Values estimated by a neural network for materials that may not exist (not first-principles results):

When AgBiCl4 in C2/c (at 300 K) is calculated with ML-r2SCAN+rVV10, the lattice thermal conductivity (c) is 0.6 W/(m K).

We ran ML-DFT-r2SCAN on Mo3W4Nb4 in C2/m and found that its interband ε2 (0.75 eV) is 42.